Estimated by a model fitted to DFT

* h-BN (P63/mmc), missing N atom paired with a Mn atom at an interstitial site: estimated HSE06 binding energy (positive if they attract) (v_N(+1) + Mn_i(+1) → v_N–Mn_i(+2)) 1.21 eV
* monoclinic HfO2, F_O-Cr_i complex: ML-predicted HSE06 fixed-charge binding energy for F_O(+1) + Cr_i(+2) → F_O–Cr_i(+3) -0.41 eV
* 4H-SiC, nearest-neighbor pair of tin in place of one silicon atom and silicon at a carbon site: ML-HSE06 binding energy associated with Si_C(0) + Sn_Si(0) → Si_C–Sn_Si(0) -0.14 eV
* zinc-blende GaSb, Ti on the Ga sublattice and a single Si atom replacing Sb on neighbouring sites: ML-predicted HSE06 binding energy (attraction positive) for Si_Sb(-1) + Ti_Ga(+1) → Si_Sb–Ti_Ga(0) 0.31 eV
* wurtzite AlN (P63mc), complex of one Y atom in place of a host Al atom and the Cl-on-N substitution at nearest-neighbour separation: ML-estimated HSE06 Fermi-level-dependent binding energy at mid-gap 0.25 eV
* molybdenite (MoS2) (P63/mmc), nearest-neighbour pair of one Ge atom in place of a host Mo atom and substitutional N on the S site: estimated HSE06 reaction energy gain for Ge_Mo(-2) + N_S(-1) → Ge_Mo–N_S(-3) -0.81 eV
* tungstenite (WS2) (P63/mmc), Br on S's site next to interstitial O: ML-predicted HSE06 binding energy (attraction positive) for Br_S(+1) + O_i(-2) → Br_S–O_i(-1) 1.14 eV
* θ-Al2O3, Hf_Al-Re_Al complex: ML-predicted HSE06 energy lowering upon pairing, Hf_Al(0) + Re_Al(-1) → Hf_Al–Re_Al(-1) 1.09 eV
* HfZrO4 (Pc), single Fe atom replacing Hf as a nearest neighbour of Ta substituting for Hf, an ordered alloy: surrogate HSE06 binding energy (Fermi level at mid-gap) 0.23 eV
* diamond cubic Si (Fd-3m), P at a site normally held by Si immediately neighbouring an extra Na atom between lattice sites: ML-estimated HSE06 equilibrium binding energy at the conduction band's bottom 0.07 eV
* zinc-blende GaAs, 1NN complex of F at a site normally held by As with F substituting for As: ML-HSE06 pair binding energy (F_As(0) + F_As(+2) → F_As–F_As(+2)) 1.17 eV
* InGaZnO4 (P2/m), Al on Zn's site next to S on O's site, an ordered alloy: ML-predicted HSE06 binding energy (positive if they attract) (between neutral defects) -0.15 eV
* zinc-blende InP, complex of the Mg_In substitutional defect and an extra C atom between lattice sites at nearest-neighbour separation: ML-HSE06 binding energy of the complex formed via Mg_In(-1) + C_i(0) → Mg_In–C_i(-1) 0.46 eV
* β-Ga2O3, single Na interstitial adjacent to Fe at an interstitial site: ML-predicted HSE06 binding energy of the complex formed via Fe_i(+1) + Na_i(+1) → Fe_i–Na_i(+2) -0.31 eV
* quartz (SiO2) (P3221), K_Si-Li_i pair: estimated HSE06 pair binding energy (K_Si(-1) + Li_i(+1) → K_Si–Li_i(0)) 2.34 eV
* c-In2O3, Be on In's site next to interstitial Li: ML-HSE06 binding energy associated with Be_In(-1) + Li_i(+1) → Be_In–Li_i(0) 0.98 eV